| Crystal | Functional | Result |
|---|---|---|
| orthorhombic ZnAs(010)/cubic TiPtGe(100) interface | ML-r2SCAN+rVV10 with HSE06 band edges | Ec(ZnAs) - Ec(TiPtGe) -0.38 eV |
| F-43m InP(100) on I-42d CuGaSe2(101) | ML-r2SCAN+rVV10 with HSE06 band edges | Ec(InP) - Ec(CuGaSe2) 0.01 eV |
| cubic SrF2(110)/4H SiC(10-10) interface | ML-r2SCAN+rVV10 with HSE06 band edges | Ec(SrF2) - Ec(SiC) 0.77 eV |
| rhombohedral AlF3(10-14)/cubic Ag2MoO4(110) interface | ML-r2SCAN+rVV10 with HSE06 band edges | Ec(AlF3) - Ec(Ag2MoO4) 2.87 eV |